# Predictions of a model fitted to DFT for real and hypothetical materials (not calculations)

We ran ML-r2SCAN+rVV10 on C15H10BrFO2Se (space group P-1, No. 2) and found that its VB1–VB2 splitting is 0.042 eV.

We ran ML-r2SCAN meta-GGA on ScZr2InC (space group P4/mmm, No. 123) and found that its R(650 nm) is 47.1 %.

When ScRhZn (space group P-62m, No. 189) is calculated with ML-r2SCAN meta-GGA, the imaginary part of the interband dielectric function at 0.75 eV is 61.

When the (210) surface of Cd4TeO3 (space group P-43m, No. 215) is calculated with ML-r2SCAN+rVV10, the occupied surface-state energy relative to the VBM is 0.274 eV.